Surrogate-model predictions

## wurtzite BeO (P63mc), N on O's site next to interstitial F
ML-predicted hybrid DFT (HSE06) results
pairing energy (isolated defects minus complex) for N_O⁻¹ + F_i⁻³ -> (N_O-F_i)⁻⁴: -0.88 eV

## rutile SnO2, v_Sn-C_Sn associate
ML-hybrid DFT (HSE06) results
pairing energy (isolated defects minus complex) for C_Sn⁺¹ + v_Sn⁰ -> (C_Sn-v_Sn)⁺¹: 1.8 eV

## cubic BAs, Ti_B-Li_B associate
ML-predicted hybrid DFT (HSE06) results
pairing energy (isolated defects minus complex) for neutral pair from neutral constituents: 1.35 eV

## bixbyite In2O3, complex of an interstitial vanadium atom and a substitutional W impurity at the In site
ML-predicted hybrid DFT (HSE06) results
pairing energy (isolated defects minus complex) for neutral pair from neutral constituents: 0.09 eV

## HfSiO4 (I41/amd), Sn_Hf-In_Hf associate
ML-estimated hybrid DFT (HSE06) results
pairing energy (isolated defects minus complex) for Fermi energy at the valence band edge: -0.12 eV

## rhombohedral LaAlO3 (R-3c), S_O-Lu_La associate
ML-predicted hybrid DFT (HSE06) results
pairing energy (isolated defects minus complex) for Lu_La⁰ + S_O⁰ -> (Lu_La-S_O)⁰: 0.21 eV

## zircon-type ZrSiO4, N_i-Sn_Zr associate
estimated hybrid DFT (HSE06) results
pairing energy (isolated defects minus complex) for neutral pair from neutral constituents: 0.19 eV

## 2H-WSe2 (P63/mmc), C on Se's site next to interstitial Cu
ML-estimated hybrid DFT (HSE06) results
pairing energy (isolated defects minus complex) for Fermi energy at the valence band edge: 0.5 eV

## diamond cubic Si (Fd-3m), Nb on Si's site next to O on Si's site
ML-estimated hybrid DFT (HSE06) results
pairing energy (isolated defects minus complex) for Nb_Si⁰ + O_Si⁻¹ -> (Nb_Si-O_Si)⁻¹: 2.03 eV

## alpha-quartz SiO2 (P3221), Re on Si's site next to interstitial Li
ML-estimated hybrid DFT (HSE06) results
pairing energy (isolated defects minus complex) for Re_Si⁺² + Li_i⁺¹ -> (Re_Si-Li_i)⁺³: -1.42 eV

## beta-Si3N4, S_N-Mg_Si associate
estimated hybrid DFT (HSE06) results
pairing energy (isolated defects minus complex) for neutral pair from neutral constituents: 5.5 eV

## monoclinic HfO2 (P21/c), W on Hf's site next to interstitial Li
surrogate hybrid DFT (HSE06) results
pairing energy (isolated defects minus complex) for neutral pair from neutral constituents: 1.06 eV